Calculated results with some random noise added

monoclinic HfO2, single H interstitial as a nearest neighbour of the Al-on-Hf substitution
functional: approximate HSE06
equilibrium binding energy at the conduction band's bottom: 0.23 eV

wurtzite GaN, nearest-neighbor pair of substitutional Cd on the Ga sublattice and Be on the Ga site
functional: approximate HSE06
fixed-charge binding energy (q = -1): 0.28 eV

wurtzite AlN, Si occupying one Al site as a nearest neighbour of a single Si atom replacing Al
functional: approximate HSE06
binding energy (positive if they attract) (Fermi level at the conduction band's bottom): 0.94 eV